Predictions of a model fitted to DFT for materials that may not exist (not calculations):

[ML-DFT-r2SCAN] (201̄) U₂Co₂Ge₂C surface [C2/m, no. 12]: work function = 3.4 eV